ML-r2SCAN with HSE06's shift gives amorphous Zn62Sb19W19 oxide (remark: a learned potential made the glass; this method failed a lab check) a n at 633 nm of 2.01.
ML-r2SCAN with HSE06's shift gives amorphous 42.5SiO₂·21.3B₂O₃·18.1Y₂O₃·18.1Al₂O₃ (remark: a learned potential made the glass; this method failed a lab check) a n at 633 nm of 1.65.
ML-r2SCAN with HSE06's shift predicts that amorphous 48.3La₂O₃·24.1Na₂O·27.6HfO₂ (remark: a learned potential made the glass; this method failed a lab check) has a n at 633 nm of 1.99.
ML-r2SCAN with HSE06's shift gives amorphous Ba80Lu10Ti10 oxide (remark: a learned potential made the glass; this method failed a lab check) a n at 633 nm of 1.97.